- Ir2Ni in Fd-3m: ML-r2SCAN meta-GGA imaginary part of the interband dielectric function at 3 eV 16.8